intermetallic Mn8CuSn2 in C2/m, No. 12
functional: ML-r2SCAN
formation enthalpy: 0.00 eV atom⁻¹